Ba1 Cs2 O4 Si1 (Cmce) was studied in ML-r2SCAN shifted to the HSE06 gap, where its static electronic birefringence equals 0.0153.
Br4 Ir1 (C2/m) was studied in ML-HSE, where its predicted minimum direct band gap equals 1.49 eV.
Within ML-r²SCAN, Cr1 Fe1 Mn2 Nb1 Ti1 (C2/m) is found to have a universal anisotropy of 0.187.
Within ML-r²SCAN, Ca3 Hf1 Pd4 Sb3 Zr1 (P4/nmm) is found to have a mean interband ε″ (800–2500 nm) of 15.3.